Estimated by a model fitted to DFT

* monoclinic HfO2 [P21/c], Al_Hf-K_i complex: surrogate HSE06 equilibrium binding energy at the conduction band's bottom 0.75 eV
* 4H-SiC, complex of Ge on the C site and Si at a C site: ML-predicted HSE06 defect-pair binding energy for Ge_C(0) + Si_C(+1) → Ge_C–Si_C(+1) 0.39 eV
* α-quartz GeO2 [P3121], Ag on Ge's site next to La on Ge's site: surrogate HSE06 (remark: shallow levels aren't counted) thermodynamic -3/-4 level above the valence band 4.41 eV
* monoclinic Ga2O3, Mg_Ga-Co_i pair: ML-predicted HSE06 charge-conserving binding energy for Mg_Ga(-1) + Co_i(+2) → Mg_Ga–Co_i(+1) 1.11 eV